ML-r²SCAN gives ZnCo2RuC (space group P4/mmm, tetragonal) an incompressibility of 216 GPa.
ML-r2SCAN+rVV10 predicts that Te7H16Se4S7O4 (space group P1, triclinic) has an estimated bandgap of 1.2 eV.
ML-r2SCAN+rVV10 gives HgIn4Te3 (space group Pmn21) an unscreened plasma frequency of 0.9 eV.
ML-r²SCAN gives the (001) facet of Al2PbO4 (space group Pbcn, orthorhombic) a surface energy of 0.8 J m-2.